Estimates for ideal, clean interfaces

| Formula | Functional | Remark | Work of separation [J/m²] |
|---|---|---|---|
| P63/mmc CuS(0001) on P4/mbm Nb3B2(100) | ML-estimated r2SCAN+rVV10 | - | 4.16 |
| Tm2O2S(0001) (P-3m1)/CaMg2N2(0001) (P-3m1) stack | ML-estimated r2SCAN+rVV10 | - | 1.91 |
| P3221 SiO2(01-11) on I-42d AgInSe2(110) | ML-estimated r2SCAN+rVV10 | - | 0.87 |
| Nb2B3(010) (Cmcm)/InN(10-10) (P6_3mc) stack | ML-estimated r2SCAN+rVV10 | this method failed a lab check: work of separation | 3.16 |
| C(100) (Fd-3m)/CdCl2(0001) (R-3m) stack | ML-estimated r2SCAN+rVV10 | - | 0.67 |
| Ni(001) deposited on NaTaO3(001) | ML-estimated r2SCAN+rVV10 | this method failed a lab check: a work of adhesion's change between two substrates | 1.37 |
| TiSb2(101) (I4/mcm)/PtTe2(0001) (P-3m1) stack | ML-estimated r2SCAN+rVV10 | - | 0.78 |
| LiPd(0001) (P-6m2)/Cu2O(110) (Pn-3m) stack | ML-estimated r2SCAN+rVV10 | this method failed a lab check: work of separation | 2.02 |
| Ta2O5(100) (C2/c)/Ca3VN3(010) (Cmcm) stack | ML-estimated r2SCAN+rVV10 | - | 1.84 |
| Pd20Te7(01-12) (R-3)/Pt(100) (Fm-3m) stack | ML-estimated r2SCAN+rVV10 | - | 3.1 |
| AgCl(110) (Fm-3m)/ZnSe(110) (F-43m) stack | ML-estimated r2SCAN+rVV10 | - | 0.96 |
| Ir(111) (Fm-3m)/YSi2(11-20) (P6/mmm) stack | ML-estimated r2SCAN+rVV10 | - | 4.02 |
| Ag2F(01-11) (P-3m1)/TiSe2(0001) (P-3m1) stack | ML-estimated r2SCAN+rVV10 | - | 0.75 |
| HfMo2(100) (Fd-3m)/Cu2ZnSiTe4(001) (I-42m) stack | ML-estimated r2SCAN+rVV10 | this method failed a lab check: work of separation | 2.69 |
| Th(110) (Fm-3m)/Pd20Te7(11-20) (R-3) stack | ML-estimated r2SCAN+rVV10 | - | 3.71 |
| RhTe(10-10) (P6_3/mmc)/ZrGeTe4(010) (Cmc2_1) stack | ML-estimated r2SCAN+rVV10 | this method failed a lab check: work of separation | 0.48 |
| Zr5Te6(10-10) (P-3m1)/Pd4S(110) (P-42_1c) stack | ML-estimated r2SCAN+rVV10 | - | 2.7 |
| Pm-3m VTc(110) on P63/m Nb3Te4(10-10) | ML-estimated r2SCAN+rVV10 | - | 2.16 |
| TmAu(100) (Pm-3m)/P(010) (Cmce) stack | ML-estimated r2SCAN+rVV10 | this method failed a lab check: work of separation | 2.21 |
| Pnma SrY2O4(001) on P42/mmc PtS(101) | ML-estimated r2SCAN+rVV10 | - | 1.18 |
| ThNi2(10-10) (P6/mmm)/Cs2ZrCl6(110) (Fm-3m) stack | ML-estimated r2SCAN+rVV10 | this method failed a lab check: work of separation | 0.54 |
| LiPd(0001) (P-6m2)/Ta2Si(112) (I4/mcm) stack | ML-estimated r2SCAN+rVV10 | - | 3.7 |
| Hf2Si(101) (I4/mcm)/ZrTe(10-11) (P-6m2) stack | ML-estimated r2SCAN+rVV10 | - | 2.65 |
| Be(10-10) (P6_3/mmc)/Ta5B6(010) (Cmmm) stack | ML-estimated r2SCAN+rVV10 | - | 4.59 |
| ScPt(110) (Pm-3m)/Pr(0001) (P6_3/mmc) stack | ML-estimated r2SCAN+rVV10 | - | 2.24 |
| Mo3Si(100) (Pm-3n)/TiGa3(101) (I4/mmm) stack | ML-estimated r2SCAN+rVV10 | - | 3.66 |
| Fm-3m AcH2(110) on Cmcm TiSi2(010) | ML-estimated r2SCAN+rVV10 | - | 1.67 |
| La4Ti3O12(0001) (R-3)/CoAl2O4(111) (Fd-3m) stack | ML-estimated r2SCAN+rVV10 | - | 1.34 |
| I-43d Cu15Si4(100) on R32 Ni3Se2(10-11) | ML-estimated r2SCAN+rVV10 | - | 1.67 |
| Hf(0001) deposited on NbSi2(0001) | ML-estimated r2SCAN+rVV10 | this method has passed no lab check, and failed one on pairs that react | 4.29 |
| Sr(10-11) (P6_3/mmc)/SrHg(110) (Pm-3m) stack | ML-estimated r2SCAN+rVV10 | - | 0.94 |
| Mo3Te4(10-11) (R-3)/BiGaO3(100) (Pcca) stack | ML-estimated r2SCAN+rVV10 | this method failed a lab check: work of separation | 0.51 |